Calculated results with some random noise added

We ran approximate HSE06 on the complex formed by yttrium-site calcium and oxygen-site fluorine (Ca_Y–F_O) in cubic Y2O3 and found that its E_b ((Ca_Y-F_O)^{2-} formed from Ca_Y^{-} + F_O^{-}, > 0 is attractive) is 0.09 eV. When interstitial potassium diffusion in ordered In0.5Ga0.5As [P-4m2] (ordered zinc-blende, charge state +1) is calculated with approximate HSE06, the E_mig for 3D diffusion is 0.82 eV. When Sr on Hf's site next to Ta on Hf's site in HfO2 [Pca21] is calculated with approximate HSE06, the E_b ((Sr_Hf-Ta_Hf)^{2-} formed from Sr_Hf^{2-} + Ta_Hf^{0}, > 0 is attractive) is 0.4 eV. When the complex formed by gallium-site beryllium and a gallium vacancy defect (Be_Ga–v_Ga) in beta-Ga2O3 [C2/m] is calculated with approximate HSE06 (remark: Be_Ga–v_Ga(0) can rearrange into a lower defect; Be_Ga–v_Ga can rearrange into a lower defect; v_Ga can rearrange into a lower defect), the E_b (neutral pair from neutral constituents, > 0 is attractive) is 1.12 eV. When the complex formed by zinc-site aluminum and a zinc vacancy defect (Al_Zn–v_Zn) in zinc-blende ZnS [F-43m] is calculated with approximate HSE06 (remark: the host may rearrange around Al_Zn–v_Zn(+1); the host may rearrange around v_Zn(+1)), the E_b (Fermi level at the valence band maximum, > 0 is attractive) is 0.52 eV. When v_Ti-mediated Nb_Ti diffusion in TiC [Fm-3m] (rock-salt) is calculated with approximate r2SCAN (remark: The search reached its limit of time before it had tried every likely hop, so a lower path is likelier than usual; The C atoms round a vacancy of Ti can bond to each other in many ways, of which a search meets only some), the E_mig for 3D diffusion is 6.89 eV. We ran approximate HSE06 on the complex formed by a boron substitutional and a sodium interstitial (B_Si–Na_i) in diamond cubic Si and found that its E_b ((B_Si-Na_i)^{0} formed from B_Si^{-} + Na_i^{+}, > 0 is attractive) is 0.57 eV. We ran approximate HSE06 on the complex formed by oxygen-site nitrogen and zirconium-site yttrium (N_O–Y_Zr) in zircon-type ZrSiO4 and found that its charge-state transition level (0/-) referenced to the VBM is 1.48 eV. When the complex formed by gallium-site zinc and a native gallium interstitial (Zn_Ga–Ga_i) in hexagonal GaN is calculated with approximate HSE06 (remark: Zn_Ga–Ga_i(+2) has rearranged away from the named sites; Zn_Ga–Ga_i(0) has rearranged away from the named sites), the charge-state transition level (2+/0) under the CBM is -0.05 eV. We ran approximate HSE06 on the complex formed by boron-site carbon and a hydrogen interstitial (C_B–H_i) in c-BN and found that its charge-state transition level (0/2-) referenced to the VBM is 5.31 eV. We ran approximate HSE06 on interstitial nickel diffusion in LiTaO3 [R3c] (rhombohedral, charge state +2, unpaired electrons: 2) and found that its migration barrier within the (0 0 1) plane is 1.44 eV. When C on O's site next to La on Zr's site in HfZrO4 [Pc] (an ordered alloy) is calculated with approximate HSE06, the E_b ((C_O-La_Zr)^{3-} formed from C_O^{2-} + La_Zr^{-}, > 0 is attractive) is -0.91 eV.